ML-r2SCANh predicts that Ca2Cu3TaO6 [C2/m] has a formation energy of -2.28 eV per atom.
ML-r2SCAN+rVV10 predicts that melt-quenched amorphous Si₀.₅₂P₀.₃₅W₀.₁₃O₂.₃₀₅ (remark: a learned potential made the glass) has a density of 2.95 g/cm³.